{"compound": "Ni (100)/single-layer GaSe contact", "method": "ML-r2SCAN+rVV10 with HSE06 band edges", "remark": "this method failed a lab check", "φ_Bn [eV]": 0.94}
{"compound": "monoclinic bismuth", "space_group": "No. 12", "system": "dilute limit of Ba doping", "method": "ML-r2SCAN+rVV10", "heat of solution with respect to the pure elemental solute [eV]": -1.81}
{"compound": "rhombohedral Zn24Pd2Fe6LaNa", "space_group": "No. 148", "method": "ML-PBEsol", "elastic shear modulus [GPa]": 43.8}
{"compound": "BaSi on top of c-BN (001)", "method": "ML-r2SCAN with HSE06 band edges", "remark": "this method failed a lab check", "φ_Bn [eV]": 2.89}